Estimates, from a fitted model

Columns: ML-estimated incompressibility [GPa]; ML-estimated Debye temperature θ_D [kelvins]; ML-estimated formation enthalpy [eV/atom]
ClGa<sub>2</sub>O<sub>8</sub>Sb is 42.3 318 -1.27
ZrGeTl is 91 264 -0.50
SnBrO is 26.3 175 -1.33
AgO<sub>4</sub>Ti<sub>2</sub> is 153 411 -2.67
Fe<sub>1.62</sub>Ti<sub>0.38</sub>O<sub>3</sub> is 186 567 -2.04
AlBa<sub>4</sub>FeO<sub>7</sub> is 92 338 -2.90
Co<sub>3</sub>O<sub>2</sub>Te<sub>3</sub> is 82 269 -0.63
CIrV<sub>2</sub> is 269 464 -0.56
AsSZr is 114 387 -1.38
GeNbTe is 45.3 243 -0.47
Sr<sub>2</sub>Tl<sub>0.97</sub>Li<sub>0.03</sub>CuO<sub>5.24</sub> (P4/mmm) is 112 340 -1.82
Br<sub>6</sub>PbTl<sub>4</sub> is 18.3 109 -0.91
SmCo7O12 is 228 583 -1.58
HMg<sub>2</sub>N is 79 703 -0.67
As<sub>2</sub>KRu<sub>2</sub> (I4/mmm) is 43.7 225 -0.45
Al<sub>2</sub>H<sub>7</sub>Na is 21.7 467 -0.12